Within ML-r2SCAN, YCu3S3 in R-3 is found to have a hole effective mass in the ab plane of 0.60 m_e. SrCa2As2O8 in R-3 was studied in ML-r2SCAN, where its hole effective mass in the ab plane equals 6.8 m_e. ZnHo2TiO6 in R3 was studied in ML-r2SCAN+U, where its hole effective mass in the ab plane equals 2.32 m_e. Within ML-r2SCAN+rVV10, Cs5K6Na4Sb5 in R3m is found to have a hole effective mass in the ab plane of 3.8 m_e. NdGa3(BO3)4 in R32 was studied in ML-r2SCAN+U, where its hole effective mass in the ab plane equals 4.5 m_e. CaTiO3 in R3c was studied in ML-r2SCAN, where its hole effective mass in the ab plane equals 2.26 m_e. Mg2SiTe4 in I-42m was studied in ML-r2SCAN+rVV10, where its hole effective mass in the ab plane equals 1.03 m_e. Within ML-r2SCAN+rVV10, Ba6N3F2Br in P-3m1 is found to have a hole effective mass in the ab plane of 2.54 m_e. Mg2FeOsO6 in R3 was studied in ML-r2SCAN+U, where its hole effective mass in the ab plane equals 3.3 m_e. Within ML-r2SCAN+rVV10, Rb3AlAu6S5 in P31m is found to have a hole effective mass in the ab plane of 2.51 m_e. CdZnCo2P4 in I-4 was studied in ML-r2SCAN, where its hole effective mass in the ab plane equals 0.91 m_e. Within ML-r2SCAN, LaK3Se3 in R-3 is found to have a hole effective mass in the ab plane of 6.6 m_e.